Estimates, from a fitted model

For each compound: ML-estimated low-frequency dielectric constant; ML-estimated band-gap energy [eV]; ML-estimated enthalpy of formation [eV per atom]; ML-estimated melting point [kelvins]; ML-estimated high-frequency dielectric constant
NaSrP = 15, 1.70, -0.97, 1452, 6.8
TmBa₂PO₆ = 17, 5.78, -3.40, 2167, 3.63
Li3Sb0.94Bi0.06B0.059O4.089 = 11, 4.09, -2.09, 1453, 3.20
Ba2DyNbCe0.0144Ho0.0036O6.04 = 41, 3.77, -3.42, 2689, 4.48
MnGd₂BaO₆ = 22, 2.29, -3.18, 2119, 4.87
PbSn₀.₆₃Ti₀.₃₇O₃ [No. 99] = 641, 3.24, -1.94, 1471, 6.0
Al₀.₉₆Cr₀.₀₄AgSe₂ = 8, 2.48, -0.71, 1228, 5.8
Bi₀.₄Y₀.₆VO₄ = 22, 2.68, -2.66, 1598, 4.72
Mg3CrN4 = 11, 2.03, -0.84, 1812, 5.7
Ti₀.₂₃₇₅Fe₀.₀₁₂₅Zr₀.₂₅Hf₀.₂₅Sn₀.₂₅O₂ = 28, 3.38, -3.14, 1979, 4.75
K2TiCoO4 = 10, 2.46, -2.31, 1420, 3.22
Zr₀.₆Pt₀.₄PbO₃ = 90, 2.03, -1.96, 1704, 6.5
SrLi6S4 = 9, 4.09, -1.67, 1557, 4.03
Ag₄Te₂V₂O₁₃ = 11, 2.21, -1.30, 908, 4.47
CoSrPO₅ = 10, 2.33, -2.55, 1488, 3.33
BeSiSb₂ = 12, 1.17, -0.01, 1202, 11.6
In₀.₇Sc₀.₃N = 16, 2.09, -0.66, 1817, 6.3
PbZr0.67Ti0.33O3 = 180, 3.68, -2.63, 1515, 5.7
Ca4YBi3O10 = 21, 3.36, -2.50, 1510, 4.40
ZnZrS3 [Pnma] = 24, 2.03, -1.46, 1389, 7.2
La₂NaSbO₆ = 18, 4.16, -2.89, 2038, 3.83
AlTaCa₂O₆ = 20, 4.97, -3.44, 2407, 3.90
GdBiO₃ = 27, 3.13, -2.51, 1687, 5.2
FeV₂DyO₈ = 14, 1.96, -2.61, 1548, 4.54